Surrogate-model predictions

{"compound": "Ti₂AlN(0001) covered by Nb₅N₆(0001)", "method": "ML-predicted r2SCAN+rVV10", "work of separation [J m-2]": 2.4}